Machine-learning estimates, not calculations

Task: estimate the ML-r2SCAN+rVV10 result for Ta2AlC(0001) grown on PtSe2(0001).
Answer: separation work 2.32 J/m²

Q: What does ML-r2SCAN+rVV10 give for Fm-3m Al(110) on F-43m TaRuSb(110) (remark: this method failed a lab check: work of separation)?
A: The separation work is 2.51 J/m².

Task: estimate the ML-r2SCAN+rVV10 result for Fm-3m Cu(111) on C2/m ZnV2O6(10-1) (remark: this method failed a lab check: work of separation).
Answer: separation work 1.14 J/m²

Task: estimate the ML-r2SCAN+rVV10 result for Fm-3m Ir(100) on Fm-3m Pt(110).
Answer: separation work 5.16 J/m²